Neural-network predictions for known or invented materials.

ML-r2SCAN meta-GGA run on BiFeS3 (Pna21) finished: ε_elec from r2SCAN = 12.2
ML-r²SCAN+U and HSE06 run on rubidium iron telluride Rb5Fe3Te6 (No. 11) finished: ε_inf = 4.94
ML-r²SCAN and r²SCAN+rVV10 run on Ga2O3TeZn (No. 1) finished: ε_inf = 5.33
ML-HSE06 hybrid DFT run on CsTaSe2 (P63/mmc) finished: ε_inf = 10.0